Neural-network predictions for real and hypothetical materials (not simulated directly).

- SrTiO3(100) grown on Tm2O2S(0001): ML-r2SCAN+rVV10 (remark: this method failed a lab check) interfacial work of separation 1.42 J/m²
- Be31FeO32 in No. 42: ML-r²SCAN high-frequency dielectric constant 3.12
- Cs2Ag2TiTe4 in P42/mcm: ML-TASK estimated energy band gap 1.56 eV
- Ba3Ga2O6 in I4/mmm, (110) surface: an ML model of the study of adsorption in HSE06 (starting from r2SCAN's structures) OH adsorption energy (HSE06) 0.96 eV
- Ca0.5Pb0.5ZrO3/Ba0.5Ca0.5SnO3 on SrTiO3(001): an ML model of a dielectric-dependent hybrid + spin-orbit coupling (remark: this method failed a lab check) CBO (second layer − the first layer) -1.78 eV
- Mg2InSbN4 in Pmn21, C on N's site: ML-DD-RSH-CAM (remark: further charges may be stable) (0/−) level relative to the valence band maximum 2.23 eV
- KNb4O9RbSb in No. 99: ML-r²SCAN E_f -2.42 eV per atom
- NaS2Tl in No. 166, calculated at 300 K: ML-r²SCAN isotopically pure lattice thermal conductivity 1.58 W m-1 K-1
- amorphous Si0.46Ba0.43Y0.11O1.515: ML-r²SCAN (remark: a learned potential made the glass) low-frequency dielectric constant 11.1
- amorphous Ta86Mg14 oxynitride with 22% N: ML-r²SCAN (remark: a learned potential made the glass) estimated gap with tail states 2.73 eV
- hexagonal MoTe2(0001)/BaMg2P2(10-11) heterojunction: ML-r2SCAN+rVV10 with HSE06 band edges VBO (film − the substrate) -0.60 eV
- Pr2Ta3O8Se2 in Pnnm, Pr vacancy, in the growth that favours it most: ML-r2SCAN with HSE06 band edges (remark: further charges may be stable) defect formation energy E^f for a mid-gap Fermi level 0.28 eV